Estimates for ideal, clean interfaces

ML-r2SCAN+rVV10 predicts that Cu(111) on top of CdTe(111)B (remark: this method failed a lab check: work of separation) has a work of separation of 1.4 J/m^2.
ML-r2SCAN+rVV10 gives Ta4N5(001) on top of LiZnN(100) (remark: this method failed a lab check: work of separation) a work of separation of 2.5 J/m^2.
ML-r2SCAN+rVV10 gives BaZrO3(100) on top of As2Te3(100) a work of separation of 0.3 J/m^2.
ML-r2SCAN+rVV10 predicts that AgMg(110) on YF3(001) (β-YF3 structure) (remark: this method failed a lab check: a work of adhesion's change between two substrates) has a work of separation of 0.7 J/m^2.
ML-r2SCAN+rVV10 predicts that BaNb4O6(001) on top of Zr3Al3C5(0001) has a work of separation of 2.1 J/m^2.
ML-r2SCAN+rVV10 gives Au(001) on LaScO3(010) (orthorhombic perovskite structure) (remark: this method failed a lab check: a work of adhesion's change between two substrates) a work of separation of 1.2 J/m^2.
ML-r2SCAN+rVV10 gives AlAs(100) on top of LaOF(001) a work of separation of 1.2 J/m^2.
ML-r2SCAN+rVV10 gives FeB(001) on top of PdGe(011) a work of separation of 2.2 J/m^2.